Machine-learning estimates, not calculations

We ran estimated r2SCAN+rVV10 on Cu (111) deposited on VSi-ended V₃Si (001) (A15 type) (remark: this method has passed no lab check, and failed one on pairs that react) and found that its work of separation is 3.6 J/m^2. We ran estimated r2SCAN+rVV10 on P-6m2 WC(10-10) on P63/mmc Os(10-10) and found that its work of separation is 5.5 J/m^2. We ran estimated r2SCAN+rVV10 on ScNi₂ (111) (Fd3̄m) covered by SrNb₄O₆ (001) (P4/mmm) and found that its work of separation is 2.4 J/m^2. When P-3m1 HfS2(0001) on R3m KNO3(11-20) is calculated with estimated r2SCAN+rVV10, the work of separation is 0.2 J/m^2. When BaZnO₂ (101̄0) (P3₁21) covered by LaPb₃ (111) (Pm3̄m) is calculated with estimated r2SCAN+rVV10 (remark: this method failed a lab check: work of separation), the work of separation is 1.3 J/m^2. When Fe₂B (101) (I4/mcm) covered by Y₄C₅ (010) (Pbam) is calculated with estimated r2SCAN+rVV10, the work of separation is 3.3 J/m^2. We ran estimated r2SCAN+rVV10 on P-3m1 SiTe2(01-11) on P63/mmc Cd(0001) and found that its work of separation is 0.5 J/m^2. We ran estimated r2SCAN+rVV10 on K (110) (Im3̄m) covered by PrH₂ (110) (Fm3̄m) and found that its work of separation is 0.5 J/m^2. When P63/mmc Pt2B(0001) on Fm-3m CaSe(100) is calculated with estimated r2SCAN+rVV10 (remark: this method failed a lab check: work of separation), the work of separation is 1.3 J/m^2. When CdZnTe₂ (100) (P4̄m2) [zincblende (110)] covered by ZnSnSb₂ (110) (I4̄2d) is calculated with estimated r2SCAN+rVV10, the work of separation is 1 J/m^2. We ran estimated r2SCAN+rVV10 on Cmcm TiSi2(010) on Fm-3m Ir2P(100) and found that its work of separation is 5.5 J/m^2. We ran estimated r2SCAN+rVV10 on NbBO₄ (100) (I4₁/amd) covered by ZrO₂ (111) (Fm3̄m) and found that its work of separation is 1.4 J/m^2.